# ML estimates (not simulated directly)

ML-r²SCAN run on Ca2Mg2ZnO5 [C2/c], (001) surface finished: ionization energy = 4.8 eV
ML-r2SCAN+rVV10 run on amorphous Sr16.3Ti8.1Zr7.4Si7O61.2 (remark: a learned potential made the glass) finished: formation energy = -3.4 eV/atom
ML-DD-RSH-CAM with spin-orbit coupling run on Ag2AtBr [Cmce, no. 64] finished: estimated band gap = 2.1 eV
ML-HSE06 run on Cs6O(AsO4)Cl [F-43m] finished: estimated band gap = 3.0 eV
ML-r²SCAN run on silver lithium tantalum oxide AgLi15Ta16O48 [P-1, no. 2], (011)-oriented surface finished: surface energy = 0.9 J/m2
ML-r2SCAN+rVV10 run on C11H11Bi3O7 [P-1] finished: energy of formation = -0.5 eV/atom
ML-r2SCAN+rVV10 run on potassium neptunium sulfide K3NpS4 [R-3m, no. 166] (remark: without LO-TO splitting) finished: top optical phonon = 310 cm-1
ML-r²SCAN run on Al3Sr on amorphous Al2O3 (remark: a learned potential made the glass) finished: unrelaxed work of separation = 1.6 J/m²
ML-r²SCAN run on Y4Co2Sn5 intermetallic [C2/m, no. 12], neutral Co vacancy defect, under cobalt-rich conditions finished: defect formation energy = 0.2 eV
ML-r²SCAN run on a-NaON (72.3 at.% Na, 10.8 at.% O and 16.9 at.% N) (remark: a learned potential made the glass) finished: static dielectric constant = 11
ML-r²SCAN run on Mn2PdPt5 [Pbam] finished: energy of formation = -0.5 eV/atom
ML-r²SCAN run on ScCu/CdZnTe2 (110) Schottky contact finished: interface energy = -0.5 J/m²
ML-r2SCAN+rVV10 run on BaAuVTe3 [P21/m] finished: plasma frequency = 1.2 eV
ML-r2SCAN+rVV10 run on Cs4Ge(P2S6)2 [C2/c, no. 15] finished: shear modulus = 7 GPa
ML-r²SCAN run on Rh2K5Ir2 intermetallic [P-1, no. 2] finished: energy of formation = 0.1 eV/atom
ML-r2SCAN+rVV10 run on a-AlSiON (19.3 at.% Al, 18.5 at.% Si, 54.7 at.% O and 7.5 at.% N) (remark: a learned potential made the glass) finished: Young's modulus = 120 GPa
ML-r2SCAN+rVV10 with HSE06 band edges run on P4/mbm KAlF4 (001)/P-4m2 InGaP2 (100) [zincblende (110)] finished: valence offset (film less substrate) = -2.9 eV
ML-HSE06 run on C6H14O9 [C2/c] finished: estimated band gap = 6.9 eV
ML-r2SCAN+rVV10 run on rubidium thallium arsenide Rb3Tl3As2 [R-3m, no. 166] finished: estimated band gap = 0.4 eV
an ML model of the study of a defect (r2SCAN, against HSE06's band edges, with one trapped carrier's self-interaction removed) run on SiSe2 [I-42d, no. 122], Sb at the Si position (remark: further charges may be stable) finished: defect's formation energy in mid-gap, under the growth that favours it = 1.1 eV
ML-r2SCAN+rVV10 run on amorphous Nb36Ti33Al31 oxide (remark: a learned potential made the glass) finished: density = 4.0 g/cm³
ML-r2SCAN+rVV10 with HSE06 band edges run on Fm-3m NaCl (100)/P-3m1 Ag2BaS2 (10-11) finished: valence offset (film less substrate) = -2.8 eV
ML-r2SCAN+rVV10 with HSE06 band edges run on I-42d CuGaS2(110) on P63/mmc InSe(0001), fit 2 finished: valence offset (film less substrate) = -0.2 eV
ML-HSE06 run on barium niobium oxide Ba3Nb2O6 [Cmcm, no. 63] finished: estimated band gap = 0.0 eV
ML-r2SCAN with HSE06 band edges run on Sr7Hf(BO3)6 [R-3], Nb on Hf's site, in the growth that favours it most (remark: further charges may be stable) finished: formation energy with Fermi level in mid gap = 0.9 eV
ML-r²SCAN run on Al2In4Co18GeIr6(01-15) surface [R3m, no. 160] finished: work function = 4.6 eV
ML-r²SCAN run on Fe5Ni4Ag [P4/mmm] finished: plasma frequency = 6.4 eV
an ML model of a dielectric-dependent hybrid + SOC run on PbTiO3/PbZr0.25Ti0.75O3 on Ba0.5Sr0.5TiO3(001) (remark: this method failed a lab check) finished: hole barrier from the first layer into the second = 0.1 eV
ML-r2SCAN with HSE06 band edges run on Sr2SiO4 [Pnma, no. 62], O interstitial (remark: further charges may be stable) finished: transition level above valence band (0/-1) = 2.8 eV
ML-r2SCAN+rVV10 with HSE06 band edges run on monolayer GeS on Bi(0001) (remark: this method failed a lab check) finished: electron barrier = 1.1 eV
ML-HSE06 + SOC run on Ga0.6875Al0.3125N/Mg0.125Cd0.25Zn0.625O interface, strained to Al0.125Ga0.875N (0001) (remark: this method failed a lab check) finished: electron barrier from the first layer into the second = -1.1 eV
ML-r2SCAN+rVV10 run on C4H10IrN3 [P21/c] finished: hole mass = 4 m_e